# Approximate values from a learned model (not calculations)

Mg2HgCdS4 (#121) by ML-r2SCAN meta-GGA → shear modulus 18.3 GPa